Estimates for ideal, clean interfaces

surrogate r2SCAN+rVV10 predicts that Cmcm NiB(111) on I4/mmm In(101) has a work of separation of 1.6 J/m².

surrogate r2SCAN+rVV10 gives P6222 TaGe2(0001) on I4/mcm Nb5Si3(110) a work of separation of 3.8 J/m².

surrogate r2SCAN+rVV10 predicts that P6₃/mcm Y₅Si₃(0001) with a P6₃/mmc Sr(0001) overlayer has a work of separation of 1.3 J/m².

surrogate r2SCAN+rVV10 predicts that P4̄m2 AlGaAs₂(100) [zincblende (110)] with a Fddd RuAl₂(111) overlayer has a work of separation of 1.6 J/m².

surrogate r2SCAN+rVV10 predicts that Ia3̄ Dy₂O₃(110) with an Ia3̄ Ho₂O₃(110) overlayer has a work of separation of 2.8 J/m².

surrogate r2SCAN+rVV10 predicts that P4₂/ncm AuI(001) with a P6₃/mmc Ru₂B₃(101̄0) overlayer (remark: this method failed a lab check: work of separation) has a work of separation of 0.8 J/m².

surrogate r2SCAN+rVV10 predicts that Pm3̄m ErMg(100) with a P6₃/mmc Ti₂AlN(0001) overlayer has a work of separation of 3 J/m².

surrogate r2SCAN+rVV10 gives Im-3m Cs(100) on Fm-3m VN(100) a work of separation of 0.6 J/m².

surrogate r2SCAN+rVV10 gives Pm3̄m Sr₃BiN(100) with a F4̄3m GaP(100) overlayer a work of separation of 1.7 J/m².

surrogate r2SCAN+rVV10 predicts that P6₃mc CuI(101̄0) with a P4/nmm HfSiS(001) overlayer (remark: this method failed a lab check: work of separation) has a work of separation of 0.4 J/m².

surrogate r2SCAN+rVV10 predicts that P4₂/mnm MnO₂(100) with a P6̄m2 MoP(101̄0) overlayer (remark: this method failed a lab check: work of separation) has a work of separation of 1.4 J/m².

surrogate r2SCAN+rVV10 predicts that R-3m HgIn(10-14) on Fm-3m Al(110) has a work of separation of 1.3 J/m².

surrogate r2SCAN+rVV10 gives Pm3̄n Mo₃Ge(111) with a R3̄m Y₂C(0001) overlayer a work of separation of 3 J/m².

surrogate r2SCAN+rVV10 gives P6₃/mmc NbSe₂(0001) with a P6₃/mmc V₂AlC(0001) overlayer a work of separation of 2.8 J/m².

surrogate r2SCAN+rVV10 gives P6₃/mmc WSe₂(0001) with a Fm3̄m LaS(100) overlayer (remark: this method failed a lab check: work of separation) a work of separation of 0.8 J/m².

surrogate r2SCAN+rVV10 predicts that I4₁md NbAs(101) with a P6̄m2 WC(101̄1) overlayer has a work of separation of 3.7 J/m².